Estimated by a model fitted to DFT

According to ML-r2SCAN+rVV10, P63/m Sr3GaN3(0001) on R-3m Ca2AsI(0001) has a work of separation of 0.3 J/m^2.

According to ML-r2SCAN+rVV10, tetragonal NbGa₃(001) grown on cubic BaO(100) (remark: this method failed a lab check: work of separation) has a work of separation of 1.31 J/m^2.

At the ML-r2SCAN+rVV10 level, tetragonal HfH₂(101) grown on tetragonal Hf₅Te₄(110) shows a work of separation of 1.19 J/m^2.

According to ML-r2SCAN+rVV10, tetragonal BaTe₂(101) grown on orthorhombic MoO₃(100) has a work of separation of 0.62 J/m^2.